Estimates for ideal, clean interfaces

We ran surrogate r2SCAN+rVV10 on Re(0001) on La2SiO5(100) (X1 oxyorthosilicate structure) (remark: this method failed a lab check: a work of adhesion's change between two substrates) and found that its work of separation is 1.3 J/m².

When FeSn(0001) [P6/mmm] with a Fe4N(100) [Pm-3m] overlayer is calculated with surrogate r2SCAN+rVV10, the work of separation is 4.5 J/m².

When Ca2SnO4(101) [Pbam] with a RuSi(110) [P2_13] overlayer is calculated with surrogate r2SCAN+rVV10, the work of separation is 1.83 J/m².

When MgCN2(01-12) [R-3m] with a Pt2Si3(0001) [P6_3/mmc] overlayer is calculated with surrogate r2SCAN+rVV10 (remark: this method failed a lab check: work of separation), the work of separation is 0.79 J/m².

When Au(100) [Fm-3m] with a Ni(100) [Fm-3m] overlayer is calculated with surrogate r2SCAN+rVV10, the work of separation is 3.41 J/m².

When the Os(0001)/YPO4(100) (zircon structure) interface is calculated with surrogate r2SCAN+rVV10 (remark: this method failed a lab check: a work of adhesion's change between two substrates), the work of separation is 0.85 J/m².

When Fm-3m YSb(100) on I4/m Nb4N5(001) is calculated with surrogate r2SCAN+rVV10, the work of separation is 1.11 J/m².

We ran surrogate r2SCAN+rVV10 on P63/mmc Ru(0001) on P4/nmm PaAs2(001) and found that its work of separation is 3.29 J/m².

We ran surrogate r2SCAN+rVV10 on Ba2CaWO6(001) [I4/m] with a BaZrN2(001) [P4/nmm] overlayer and found that its work of separation is 2.4 J/m².

We ran surrogate r2SCAN+rVV10 on ZnGa2S4(100) [I-4] with a HfO2(10-1) [P2_1/c] overlayer and found that its work of separation is 0.46 J/m².

When YNi2(111) [Fd-3m] with a Sr(0001) [P6_3/mmc] overlayer is calculated with surrogate r2SCAN+rVV10, the work of separation is 1.61 J/m².

We ran surrogate r2SCAN+rVV10 on TiAl3(001) [I4/mmm] with a Nb3Te(100) [Pm-3n] overlayer and found that its work of separation is 3.38 J/m².